Estimated by a model fitted to DFT

Q: What does surrogate HSE06 give for a Ta atom occupying a Hf site paired with a Fe interstitial in o-HfO2 (Pca21)?
A: The defect-pair binding energy for Ta_Hf(0) + Fe_i(0) → Ta_Hf–Fe_i(0) is 0.45 eV.